EuSi2/Ge (100) stack
functional: ML-DFT-r2SCAN
specific interface energy γi: 0.10 J/m^2

Pd2Ga/3C-SiC (110) stack
functional: ML-DFT-r2SCAN
specific interface energy γi: 2.03 J/m^2

Zr2Pd on AlN(0001)
functional: ML-DFT-r2SCAN
specific interface energy γi: 1.57 J/m^2

CrB/InP (110) stack
functional: ML-DFT-r2SCAN
specific interface energy γi: 1.92 J/m^2

V3Si/AlN (0001) stack
functional: ML-DFT-r2SCAN
specific interface energy γi: 2.44 J/m^2

MgB2/O-terminated diamond (111) stack
functional: ML-DFT-r2SCAN
specific interface energy γi: -6.18 J/m^2

TaPt2 on AlGaN2(10-10)
functional: ML-DFT-r2SCAN
specific interface energy γi: 1.89 J/m^2

TaNi2/CdSe (0001) stack
functional: ML-DFT-r2SCAN
specific interface energy γi: 0.96 J/m^2

NbAl3 on ZnS(001)
functional: ML-DFT-r2SCAN
specific interface energy γi: 0.91 J/m^2

ErAu2/CdSe (000-1) stack
functional: ML-DFT-r2SCAN
specific interface energy γi: -0.36 J/m^2

TaRh3/Ga2AsP (001) stack
functional: ML-DFT-r2SCAN
specific interface energy γi: 0.53 J/m^2

Cr3Ga/GaN (10-10) stack
functional: ML-DFT-r2SCAN
specific interface energy γi: 2.34 J/m^2

Gd/GaN (000-1) stack
functional: ML-DFT-r2SCAN
specific interface energy γi: -2.85 J/m^2

AuCu3 on 3C-SiC(001)
functional: ML-DFT-r2SCAN
specific interface energy γi: 1.51 J/m^2

Zn/InAlP2 (110) stack
functional: ML-DFT-r2SCAN
specific interface energy γi: 0.58 J/m^2

CuS2 on InAlAs2(001)
functional: ML-DFT-r2SCAN
specific interface energy γi: -0.20 J/m^2

TiPt3 on diamond(110)
functional: ML-DFT-r2SCAN
specific interface energy γi: 4.31 J/m^2

MgEr/AlGaAs2 (001) stack
functional: ML-DFT-r2SCAN
specific interface energy γi: -1.55 J/m^2

Au2Ga/Ga2AsP (110) stack
functional: ML-DFT-r2SCAN
specific interface energy γi: 0.57 J/m^2

Mo on InAlP2(110)
functional: ML-DFT-r2SCAN
specific interface energy γi: 1.08 J/m^2

Pt on GaP(001)
functional: ML-DFT-r2SCAN
specific interface energy γi: -0.78 J/m^2

Hf3Si2/Ge (100) stack
functional: ML-DFT-r2SCAN
specific interface energy γi: 0.77 J/m^2

TiIr3/AlGaSb2 (110) stack
functional: ML-DFT-r2SCAN
specific interface energy γi: 0.66 J/m^2

YSe on InAlAs2(001)
functional: ML-DFT-r2SCAN
specific interface energy γi: -0.10 J/m^2